Estimated by a model fitted to DFT

Cmcm TiSi2(010) on Fm-3m HoTe(100) | estimated r2SCAN+rVV10 | W_sep: 1.79 J/m²